# ML estimates for known or invented materials

formula	space group	functional	absorptive part of the interband relative permittivity at 2 eV
Co4Mn	R-3m, No. 166	ML-r²SCAN	16.3
Al4W3Mo	Pmmm	ML-r²SCAN	19.1